Machine-learning estimates for real and hypothetical materials

| compound | symmetry | case | theory | remark | result |
|---|---|---|---|---|---|
| Ce$_{2}$ScZnN$_{2}$ | #194 | V$_\text{N}^{0}$ center, nitrogen chemical potential at its upper limit | ML-r2SCAN | - | defect formation energy 4.23 eV |
| NpAc$_{2}$N$_{2}$Te$_{2}$ | #12 | - | ML-HSE06 | - | estimated VBM–CBM gap 1.40 eV |
| ZrRu2 on Si(111), with segregated Sr | - | - | ML-r2SCAN with HSE06 band edges | this method failed a lab check | n-type Schottky barrier 0.37 eV |
| GeI$_{2}$ (2L) | - | - | ML-r2SCAN+rVV10 | this method failed a lab check | ideal work of separation 0.202 J m⁻² |